Predictions of a model fitted to DFT for real and hypothetical materials.

[ML-r²SCAN] LiSiFe4 (P4/mmm): phonon-limited resistivity at 300 K = 22.5 μΩ cm
[an ML model of a dielectric-dependent hybrid + spin-orbit coupling] La0.5Bi0.5ScO3/KTa0.75Nb0.25O3 on SrTiO3(001) (remark: this method failed a lab check): electron barrier from the first layer into the second = -1.35 eV
[ML-r²SCAN] non-crystalline Fe36Co17B35P12 (remark: a learned potential made the glass; the modulus is about 15% above a fully relaxed glass's): Young's modulus = 203 GPa
[ML-r²SCAN] Li2HfO3 (C2/m), (001) surface: surface energy = 0.83 J/m2